Output of a DFT surrogate (not first-principles results)

Calculations on Zn0.6875Cd0.3125Se/Zn0.5625Mg0.4375Se on Zn0.875Cd0.125Se(001) with ML-HSE06 with spin–orbit coupling (remark: this method failed a lab check) yield a CBO (Zn₀.₅₆₂₅Mg₀.₄₃₇₅Se relative to Zn₀.₆₈₇₅Cd₀.₃₁₂₅Se) of 0.47 eV.